Predictions of a model fitted to DFT for real and hypothetical materials

We ran an ML model of a learned potential on amorphous Sb53Al47 oxynitride with 21% N and found that its mass density (ρ) is 4.41 g/cm^3. When Sr-Si-Al-O-N glass (cation ratio Sr:Si:Al = 54:39:7, N/(N+O) = 0.09) is calculated with an ML model of a learned potential, the mass density (ρ) is 3.74 g/cm^3. We ran an ML model of a learned potential on amorphous Ge13Si6S68Sb13 and found that its mass density (ρ) is 2.80 g/cm^3. We ran an ML model of a learned potential on SiAlTaOx glass (Si:Al:Ta = 43:31:26) and found that its mass density (ρ) is 3.69 g/cm^3.